Machine-learning estimates for materials that may not exist (not calculations).

BeZnSn2As4 [I-4] by ML-r²SCAN shifted to the HSE06 gap → refractive index at a wavelength of 589 nm 4.21
TlBeBr3 [C2/c] by ML-r²SCAN shifted to the HSE06 gap → refractive index at a wavelength of 589 nm 2.05
Rb₂Ca₂PaSe₆ [C2/m] by ML-r²SCAN+rVV10 shifted to the HSE06 gap → refractive index at a wavelength of 589 nm 2.42
SrBi₂PbO₆ [R3] by ML-r²SCAN shifted to the HSE06 gap → refractive index at a wavelength of 589 nm 2.42
CdBeS₂ [P4̄m2] by ML-r²SCAN shifted to the HSE06 gap → refractive index at a wavelength of 589 nm 2.38
RbInO2 [I-42d] by ML-r²SCAN shifted to the HSE06 gap → refractive index at a wavelength of 589 nm 1.83
AcInTeO6 [P-31c] by ML-r²SCAN shifted to the HSE06 gap → refractive index at a wavelength of 589 nm 1.87
barium uranate(IV) (BaUO₃) [Imma] by ML-r²SCAN+U shifted to the HSE06 gap → refractive index at a wavelength of 589 nm 2.11
La₃CuS₅ [Pnma] by ML-r²SCAN shifted to the HSE06 gap → refractive index at a wavelength of 589 nm 2.93
Rb4NaPu3O12 [Im-3m] by ML-r²SCAN shifted to the HSE06 gap → refractive index at a wavelength of 589 nm 2.36
Rb₄Zr₃Cr₄Se₃S₁₉ [P4/mmm] by ML-r²SCAN+rVV10 shifted to the HSE06 gap → refractive index at a wavelength of 589 nm 2.88
Cs₄Sr₃Ce₃Tl₂S₁₂ [P1] by ML-r²SCAN shifted to the HSE06 gap with spin–orbit coupling → refractive index at a wavelength of 589 nm 2.53